body-centered cubic W(100) on a trigonal BaMg$_{2}$Bi$_{2}$(0001) substrate by ML-r2SCAN+rVV10 with HSE06 band edges (remark: this method failed a lab check) -> n-type Schottky barrier 0.1 eV